## triclinic ZnTlGaTeS3 (space group P1, No. 1)
ML-r2SCAN+rVV10 and r2SCAN results
binding energy E_pol of a hole polaron: 29 meV